Machine-learning estimates, not calculations

When a B2 HoMg (100)/Heusler Co₂FeSi (110) junction is calculated with surrogate r²SCAN+rVV10, the interfacial work of separation is 3.1 J m⁻².